About these data: all values are estimated by a machine-learned model of the named method and are neither calculated nor measured. Some random noise has been added.

In the surrogate DFT-HSE06 description of an added B atom on top of the layer with Bi occupying one Mo site as its nearest neighbour in 1L-MoSe2, the binding energy (drop in energy from two distant neutral defects to one neutral pair) is 2.6 eV.
The entry for a Cl–W defect pair (Cl_O–W_i) in theta-Al2O3 records the surrogate DFT-HSE06 binding energy (positive if they attract) (between neutral defects) as -1.2 eV.
For a carbon-site vacancy adjacent to the zinc interstitial (V_C–Znᵢ) in zincblende SiC, we find the surrogate DFT-HSE06 binding energy of the complex (neutral pair from neutral constituents, positive = bound) to be 4.3 eV.
The predicted interfacial segregation energy (energy at the preferred interface site, taking the semiconductor interior as zero) for the Pb (fcc)/Si (100) interface with N at an interstitial site (remark: an idealized interface), using surrogate DFT-r2SCAN, is about -1.73 eV.
For the TiN (001)/LaPO4 (010) boundary decorated with Si at 0.61 monolayer coverage (remark: not checked against measurements), we find the surrogate DFT-r2SCAN interfacial work of separation to be 0.24 J m⁻².
According to surrogate DFT-HSE06, the E_b for neutral defects (energy cost of separating the pair) for a Mo–Nb defect pair (Mo_i–Nb_i) in diamond cubic Si equals about 0.8 eV.
The surrogate DFT-HSE06 number for the binding energy for neutral pair from neutral constituents (energy released on pairing) of interstitial Ni next to interstitial Zn in bixbyite In2O3 (Ia-3) is 0.6 eV.
If you need the interstitial binding energy (relative to the existing neutral cluster and a distant neutral interstitial, positive if bound) for the vacancy-dopant cluster B2V in silicon (Si) with an extra Co atom between lattice sites attached, surrogate DFT-HSE06 gives about 3.5 eV.
Evaluating the interfacial dopant segregation energy for an extra S atom between lattice sites at the Si (100) face beneath a layer of Re2P (remark: an idealized interface) with surrogate DFT-r2SCAN gives -2.2 eV.
[surrogate DFT-HSE06] The binding energy of the complex for neutral pair from neutral constituents (> 0 is attractive) for the S_O–Co_Ga complex in monoclinic Ga₂O₃ is 1.1 eV.
For the Hf_i defect held at a monovacancy with three N substituted in its first shell in diamond cubic Si (Fd-3m), surrogate DFT-HSE06 gives the capture energy (drop in energy on adding one neutral interstitial to the neutral cluster) as about 2.73 eV.
The work of separation (relaxed, with the impurity staying on whichever surface gives the lower energy) for the Os (0001)/ε-TaN-type TaN (10-11) stack with 1.8 atoms of P per square nanometre between the layers (remark: not checked against measurements), according to surrogate DFT-r2SCAN, is 2.4 J m⁻².
